README: all listed values are machine-learned estimates of what the stated method would give and should not be cited as calculations or measurements. Some random noise has been added.

Within the estimated r2SCAN approximation, the solute segregation energy (energy with the dopant at its preferred interface site less that with it in the semiconductor) for Pt7Cu on SiGe(110) with substitutional Bi on the Si site at the interface (remark: an idealized interface) takes the value -1.2 eV.
The short answer is that the estimated r2SCAN segregation energy per atom (most stable interface position minus a position inside the semiconductor) for an interface between Er5Si3 and SiGe(001) containing one Li atom in an interstitial position (remark: an idealized interface) is -0.77 eV.
For the interfacial segregation energy for an interstitial Ru atom at the plane of contact between Ti2Ga3 and Si(001) (remark: an idealized interface), the estimated r2SCAN value is about -2.45 eV.
Next is an extra Co atom between lattice sites at the junction of CaGe2 and Si(111) (remark: an idealized interface), where estimated r2SCAN puts the dopant segregation energy at -1.31 eV.
At the estimated r2SCAN level, the bulk-to-interface transfer energy (dopant energy at the best interface site minus that in the semiconductor) for interstitial Co at the interface of Si(001) with an overlayer of AuCu (remark: an idealized interface) is -1.07 eV.
The table lists the estimated r2SCAN segregation energy (final minus initial energy as the dopant leaves the semiconductor interior for the best interface site) for the Sb-on-Si substitution at the plane of contact between amorphous Zr0.7La0.3O1.85 and Si(001) (remark: an idealized interface; a learned potential made the glass) as -0.2 eV.
For a substitutional Al atom at the Pb/SiGe(110) interface (remark: an idealized interface), the estimated r2SCAN bulk-to-interface segregation energy is -0.8 eV.
What does estimated r2SCAN give for the solute segregation energy (energy with the dopant at its preferred interface site less that with it in the semiconductor) of a single Nb interstitial at the boundary between Si(111) and a film of V3Pd (remark: an idealized interface)? -3.11 eV.
For the Nb interstitial at the plane of contact between Y3Si5 and Ge(111) (remark: an idealized interface), the estimated r2SCAN interfacial segregation energy (energy at the preferred interface site, taking the semiconductor interior as zero) is -2.1 eV.
The estimated r2SCAN prediction for the dopant segregation energy (positive if the dopant prefers the semiconductor interior to every interface site) of the Nb interstitial sitting between the V3Si film and the Ge(001) surface (remark: an idealized interface) is -3.36 eV.
